# Output of a DFT surrogate (not first-principles results)

## Ga1 Mg2 O6 Ti1 (No. 1)
ML-r2SCAN+U and HSE06 results
high-frequency dielectric constant: 4.41

## Ca1 Ni1 O24 Sr17 W1 (No. 2)
ML-r2SCAN+U and HSE06 results
high-frequency dielectric constant: 3.76